Provenance: each value below was estimated by a machine-learned model emulating the named method, and none was calculated or measured. Some random noise has been added.

The interstitial-to-cluster binding energy for C at an interstitial site trapped by a vacancy decorated with three Ga on adjacent substitutional sites in diamond cubic silicon (Fd-3m) (remark: all defects neutral), according to estimated HSE, is 4.5 eV.
Question: For a complex of one vacancy and one In and three S on adjoining lattice sites in Ge (germanium) (remark: all defects neutral), what is the total cluster binding energy in estimated HSE? Answer: 7.00 eV.
Here the segregation energy (energy change on moving the dopant from inside the semiconductor to its most stable interface site) for Cu at an interstitial site at the Ge(111) face beneath a layer of Er5Si3 (remark: an idealized interface) is given by estimated r²SCAN as about -2.05 eV.
The segregation energy (energy change on moving the dopant from inside the semiconductor to its most stable interface site) obtained with estimated r²SCAN for O at an interstitial site at the interface of Si(001) with an overlayer of ScRh3 (relaxed from COD 2310176) (remark: an idealized interface) is -0.76 eV.
With estimated HSE, the binding energy (positive if they attract) (between neutral defects) for the Pd-O pair (Pd_Si–O_i) in diamond cubic Si (No. 227) is 0.25 eV.
Estimated HSE E<sub>b</sub> (positive if bound) for neutral pair from neutral constituents for the (As<sub>Si</sub>–Na<sub>i</sub>) defect complex in zinc-blende SiGe (an ordered alloy): about 1.0 eV.
If estimated HSE is used for the fluorine-tellurium pair (F_i–Te_O) in beta-Ga2O3, the resulting binding energy (positive if they attract) (between neutral defects) is 0.3 eV.
If you need the binding energy (neutral pair from neutral constituents, energy cost of separating the pair) for Ta_Ti-Cl_O in rutile TiO2 (P4_2/mnm, no. 136), estimated HSE gives 0.6 eV.
If estimated HSE is used for a vacancy whose nearest neighbours include one Si in α-Ge with one O atom in an interstitial position attached (remark: all defects neutral), the resulting stepwise interstitial binding energy is 2.5 eV.
The estimated HSE number for the association energy (isolated defects minus complex) for neutral defects of Mg on Ge's site next to interstitial Na in zinc-blende SiGe (F-43m, an ordered alloy) is 2.1 eV.
The predicted energy of segregation (dopant at the optimal interface site minus dopant in the semiconductor) for one Sb atom in place of a host Si atom at the interface that SiGe(001) forms with a-La0.6Sc0.4O1.5 (remark: an idealized interface; a learned potential made the glass), using estimated r²SCAN, is -0.5 eV.
For reference, the estimated r²SCAN minimum segregation energy (interface minus semiconductor interior, at the most favourable site) for Zn occupying one Si site at the interface that Si(001) forms with Sc3Si5 (remark: an idealized interface) is -2.12 eV.
Evaluating the pair binding energy (neutral pair from neutral constituents, energy cost of separating the pair) for the S–Re complex (S_Sb–Re_Ga) in zinc blende GaSb with estimated HSE gives 0.9 eV.
Density functional theory with estimated HSE puts the pair binding energy (positive means attraction) for neutral pair from neutral constituents for the (Zn_Ge + Nb_Ge) complex in diamond-cubic germanium (Fd-3m) at 0.7 eV.
Our estimated HSE estimate of the trap binding energy (last interstitial only, all species neutral, positive if trapped) for the defect in diamond-cubic Ge (Fd-3m) made by adding an extra Cu atom between lattice sites to the vacancy-centred TeV cluster is 3.29 eV.
In estimated r²SCAN, the separation energy per unit area (after relaxation, impurity kept on the side that minimizes the energy) associated with LaScO3(100) (orthorhombic perovskite structure) covered first with N at an areal density of 9.8 nm^-2 and then with W(110) (remark: not checked against measurements) is 1.28 J m⁻².
When W on Ge's site next to interstitial Ru in diamond-cubic Ge (Fd-3m) is treated with estimated HSE, the pairing energy (energy cost of separating the pair) for neutral pair from neutral constituents is about 2.23 eV.
